Estimates, from a fitted model

Columns: ML-estimated formation enthalpy per atom [eV/atom]; ML-estimated Debye temperature [K]; ML-estimated volume per atom [Å³]; ML-estimated Young's modulus [GPa]; ML-estimated bulk modulus [gigapascals]
SrSBr4, -1.27, 150, 31.3, 22.6, 20.3
DyFeO2.8S0.2, -2.75, 410, 12.07, 156, 152
Tl<sub>6</sub>TeSe<sub>12</sub>, -0.20, 130, 28.9, 26.4, 22.2
Cl<sub>6</sub>GaI, -0.80, 150, 29.6, 13.7, 8.9
PF4P3, -1.43, 210, 17.83, 17.6, 10.7
BaSb<sub>2</sub>F<sub>12</sub>, -2.80, 230, 15.03, 37.0, 22.0
FeScC<sub>2</sub>, -0.38, 590, 10.43, 229, 180
Hf<sub>2</sub>SiCu<sub>9</sub>, -0.25, 330, 13.09, 179, 150